Estimates, from a fitted model

For each compound: ML-estimated electron work function [eV]; ML-estimated incompressibility [GPa]; ML-estimated Young modulus [GPa]; ML-estimated shear modulus [GPa]; ML-estimated ΔH_f [eV/atom]
Cu₅P₂Se₁₂ is 5.5 46.0 48.9 18.6 -0.16
Sr₀.₇₇La₀.₂₃B₆ [Pm-3m] is 2.6 162 283 123 -0.45
Pt₀.₈Cu₀.₂ [Fm-3m] is 5.5 255 200 74 -0.04
Cr₂In is 4.3 120 176 71 0.15
BiTeBr0.9F0.1 is 5.4 23.4 27.5 10.4 -0.49
AgBa₂SbSe₆ is 4.8 39.7 45.6 17.7 -1.01
Al₂.₇₆Ga₀.₂₄S₄ is 5.5 71 89 34.9 -1.30
Mg₀.₉Co₀.₁S is 4.6 72 111 45.1 -1.59
La₀.₄Sr₀.₆MnO₃ is 4.9 162 215 90 -2.72
CoF₁₁InV₂ is 6.0 30.7 61 25.9 -2.84
SrCsOF is 2.5 48.2 63 23.9 -2.90
Nb₀.₆Zr₀.₄C₀.₉₆₉ is 3.7 263 471 196 -0.90
Ga₄Y₃ is 3.4 76 121 48.5 -0.72
Br₄N₄P₂Zn₃ is 5.2 34.9 50 19.9 -0.74
Os₀.₈Rh₀.₂ is 5.2 367 584 238 -0.02
PbBi₁.₉₄Sb₀.₀₆Te₄ is 5.1 38.1 49.9 19.6 -0.23